| formula | space group | system | functional | remark | result |
|---|---|---|---|---|---|
| HgBa3O6 | Pna21 | - | ML-r²SCAN, quasi-harmonic to first order | - | mean linear thermal expansion coefficient at 300 K from r2SCAN 16.5 ppm/°C |
| Cs2LaAsS8 | R-3m | interstitial Cs, in the growth that favours it most | ML-r²SCAN+rVV10 with HSE06 band edges | further charges may be stable | midgap formation energy 1.64 eV |
| Ga$_{3}$MgSc$_{4}$ | R$\bar{3}$m | - | ML-r²SCAN | - | ΔH$_{f}$ -0.53 eV/atom |
| AlGaMgS$_{4}$ | Imma | - | ML-r²SCAN | - | isotopically pure average lattice thermal conductivity at 300 K (r2SCAN, BTE) 9.3 W/m-K |
| amorphous La-Si-Ta-O-N (cation ratio La:Si:Ta = 43:40:17, N/(N+O) = 0.23) | - | - | an ML model of a learned potential | - | mass density (ρ) 5.49 g/cm³ |
| AlSb(001)/TiP interface | - | - | ML-r²SCAN with HSE06 band edges | this method failed a lab check | n-type barrier height 0.97 eV |
| crystalline Rh$_{3}$Ti on a-Al$_{2}$O$_{3}$, interfacial oxygen 7 nm⁻² | - | - | ML-r²SCAN | a learned potential made the glass; this method failed a lab check | WF_eff 5.75 eV |
| interface between a-Zr$_{0.6}$Er$_{0.4}$O$_{1.8}$ and ML WS$_{2}$ | - | - | ML-r²SCAN with hybrid band edges | a learned potential made the glass; this method failed a lab check; 4f levels left out | conduction band offset (insulator relative to the semiconductor) 2.23 eV |
| amorphous Si62Ta28Te10 oxynitride with 40% N | - | - | ML-r²SCAN+rVV10 | a learned potential made the glass | formation energy per atom -2.05 eV/atom |
| CaTiTeO6 | P312 | Al on Ti's site | ML-DD-RSH-CAM | further charges may be stable | trap level E$_{t}$ − E$_{v}$ (1−/0) 2.27 eV |
| rhombohedral KPrO$_{2}$(10$\bar{1}$4) covered by cubic CdS(110) | - | - | ML-r²SCAN+rVV10 with HSE06 band edges | 4f levels left out | valence band offset (film relative to the substrate) 0.25 eV |
| film of tetragonal Hf$_{2}$Si(211) on hexagonal InGaO$_{3}$(0001) | - | - | ML-r²SCAN+rVV10 with HSE06 band edges | this method failed a lab check | n-type barrier height -0.35 eV |